# Neural-network predictions for real and hypothetical materials (not first-principles results)

Formula  Method  Interfacial energy [J/m2]
MoNi4/SiGe(001) Schottky junction  ML-r²SCAN  -0.27
Sn4As3/3C-SiC(001) Schottky junction  ML-r²SCAN  1.55
TiRu/InAs(001) Schottky junction  ML-r²SCAN  0.89
YB2 on GaSb(001)  ML-r²SCAN  0.60